Surrogate-model predictions

## zinc-blende AsGa, carbon–zirconium complex (C_Ga–Zr_Ga)
surrogate DFT-HSE06 results
Eb for C_Ga^{•} + Zr_Ga^{•} ⇌ (C_Ga-Zr_Ga)^{••} (positive means attraction): -0.1 eV